Machine-learning estimates for known or invented materials:

We ran ML-r²SCAN+rVV10 on tetragonal hafnium dihydride (101) on tetragonal hafnium oxide (001) (remark: this method failed a lab check) and found that its interfacial work of separation is 1.74 J m⁻².
We ran ML-r²SCAN+rVV10 on monoclinic molybdenum ditelluride (001) on tetragonal yttrium phosphate (100) (remark: this method failed a lab check) and found that its interfacial work of separation is 0.34 J m⁻².
We ran ML-r²SCAN+rVV10 on P63/mmc Hf(0001) on R-3m LiPb(10-11) (remark: this method failed a lab check) and found that its interfacial work of separation is 2.19 J m⁻².
We ran ML-r²SCAN+rVV10 on orthorhombic barium metaniobate (001) on cubic beryllium telluride (110) (remark: this method failed a lab check) and found that its interfacial work of separation is 0.73 J m⁻².
We ran ML-r²SCAN+rVV10 on cubic HoMg (110) on hexagonal molybdenum ditelluride (0001), fit 2 (remark: this method failed a lab check) and found that its interfacial work of separation is 0.97 J m⁻².
When orthorhombic lanthanum indate (100) on silica (001) (I-42d) is calculated with ML-r²SCAN+rVV10 (remark: this method failed a lab check), the interfacial work of separation is 2.56 J m⁻².
When tetragonal K2HgO2 (110) on hexagonal tungsten diselenide (0001) is calculated with ML-r²SCAN+rVV10 (remark: this method failed a lab check), the interfacial work of separation is 0.31 J m⁻².
We ran ML-r²SCAN+rVV10 on C2/c NdB3O6(10-1) on P4/nmm WO3(001) (remark: this method failed a lab check) and found that its interfacial work of separation is 0.43 J m⁻².
When P63/mmc MoTe2(0001) on C2/m Ir2O3(100), fit 2 is calculated with ML-r²SCAN+rVV10 (remark: this method failed a lab check), the interfacial work of separation is 0.81 J m⁻².
We ran ML-r²SCAN+rVV10 on orthorhombic strontium pyrotantalate (010) on tetragonal magnesium germanium arsenide (110) (remark: this method failed a lab check) and found that its interfacial work of separation is 0.85 J m⁻².
When cubic cobalt aluminide (100) on hexagonal Zr5Ge3 (10-10) is calculated with ML-r²SCAN+rVV10 (remark: this method failed a lab check), the interfacial work of separation is 5.18 J m⁻².
When cubic hafnium carbide (100) on cubic zinc selenide (100), fit 2 is calculated with ML-r²SCAN+rVV10 (remark: this method failed a lab check), the interfacial work of separation is 1.04 J m⁻².